According to ML-r²SCAN+rVV10 with HSE06 band edges, Cd(0001) on YVO4(100) (zircon structure) has a Φ_Bn of 0.25 eV. According to ML-r²SCAN+rVV10, Br2KRb (R-3m) has an E_f of -1.99 eV atom⁻¹. At the ML-DFT-r2SCAN level, the phosphorus–niobium anti-site defect pair in NbPS (Immm) (charge: 0) shows a formation energy of a close antisite pair of 3.69 eV. According to ML-DFT-r2SCAN, the (211) face of OsReTa2 (Fm-3m) has a WF of 4.16 eV.